Machine-learning estimates, not calculations

- α-Li₂O(111)/orthorhombic PtF₄(100): ML-r²SCAN+rVV10 ideal work of separation (W_sep) 1.4 J m-2